Surrogate-model predictions

RbAu (100) [Pm-3m]/MgAl2O4 (100) [Fd-3m] junction; estimated r²SCAN+rVV10; work of separation: 1.61 J/m²
Zr5Al3C (10-11) [P63/mcm]/Nd2O2Te (103) [I4/mmm] junction; estimated r²SCAN+rVV10 (remark: this method failed a lab check: work of separation); work of separation: 1.71 J/m²